Machine-learning estimates, not calculations

ML-predicted HSE06 run on 2H-WSe2 (P63/mmc), V_W-C_i pair finished: association energy for v_W(-1) + C_i(+1) → v_W–C_i(0) = 3.14 eV